Surrogate-model predictions

* Ba2Nb5O9(001) grown on Ti3AlC(100): surrogate r2SCAN+rVV10 work of separation 3.48 J/m²
* P41212 Ti5Si4(101) on P213 RhSi(100): surrogate r2SCAN+rVV10 work of separation 3.18 J/m²
* YGe(010) grown on AuZn(111): surrogate r2SCAN+rVV10 work of separation 2.39 J/m²
* CaAg(001) grown on YZn(110): surrogate r2SCAN+rVV10 work of separation 1.66 J/m²
* Ru(0001) grown on Cu2CdGeTe4(110): surrogate r2SCAN+rVV10 (remark: this method failed a lab check: work of separation) work of separation 2.38 J/m²
* Sn(110) grown on CoSi2(111): surrogate r2SCAN+rVV10 work of separation 1.82 J/m²
* Pm-3m ScRh3(111) on Fd-3m Si(110): surrogate r2SCAN+rVV10 (remark: this method failed a lab check: work of separation) work of separation 3.93 J/m²
* tetragonal MoO2(001) grown on Ti2InN(0001): surrogate r2SCAN+rVV10 work of separation 4.03 J/m²